| crystal | space group | functional | total magnetic moment per atom [μ_B/atom] |
|---|---|---|---|
| ZrHfGe | No. 99 | ML-r2SCAN | 0.000 |